ML estimates for real and hypothetical materials

Na3U4O12 (#194) by ML-r2SCAN+U → conduction-band effective mass 12.2 m_e
PrIF2 (#164) by ML-r2SCAN+rVV10 → conduction-band effective mass 1.60 m_e
Cs2Li2PuS4 (C2/m) by ML-r2SCAN+rVV10 → conduction-band effective mass 10.8 m_e
RuBr6F2 (P21/c) by ML-r2SCAN+rVV10 → conduction-band effective mass 2.75 m_e
CrC2O4 (#53) by ML-r²SCAN → conduction-band effective mass 4.3 m_e
Pr7Nb12CrSn2O44 (#146) by ML-r²SCAN → conduction-band effective mass 6.2 m_e
CsRb2MnO2 (#194) by ML-r²SCAN → conduction-band effective mass 0.60 m_e
Bi2TeSeCl2 (#156) by ML-r2SCAN+rVV10 → conduction-band effective mass 0.32 m_e